Learned estimates of DFT results for materials that may not exist.

Calculations on C4H3AgN2S [P21/c] with ML-r²SCAN+rVV10 (remark: without LO-TO splitting) yield a highest Γ-point phonon frequency of 3248 cm-1.
With ML-r²SCAN+rVV10, we obtain for CsAgI2 [P4/nmm] a bulk modulus B_0 of 15.6 GPa.
With ML-r²SCAN+rVV10, we obtain for Cd2AsBr [No. 26] a bulk modulus B_0 of 31.4 GPa.
With ML-r²SCAN and r²SCAN+rVV10, we obtain for CuTb2CsSe4 [No. 63] a static ε_r of 14.0.